Estimates, from a fitted model

compound | ML-estimated E_g [eV]
Nd6HgGe2S14: 2.5
Na2Hg0.8Ba0.2H2Cl4O [Pbam]: 3.9
Cd0.91Mg0.09Te: 1.7
TbCsSe2: 2.9
La0.99Ce0.01I3: 3.3
Ba1.95Sr0.05CoSi2O7: 4.0
PdEuBr: 1.5
Bi1.99Si0.01Se3: 0.33
Ba0.46Sr1.54ZnWO6: 3.6
Pr0.99Sm0.01FeO3: 2.0
NaFeSe2: 0.8
Fe4SrCaO8: 2.4
Zr2.25Si0.75N4: 2.6
In0.44Ga0.56As: 0.8
Bi4Sr3S9: 1.1
SrAs6O16: 4.3
BiSe2.85AgPbO0.15: 0.43
CdCu2GeSe0.9S3.1: 1.9
Li0.34Na0.66AuS2: 1.6
ferrous chromate: 1.2
Ga10Mg3Se18: 2.7
Ni3CeBa2O7: 1.8
Ba2CoGe1.88Si0.12O7 [Cmm2]: 3.4
Cd12Si17B8O58 [P-4]: 5.3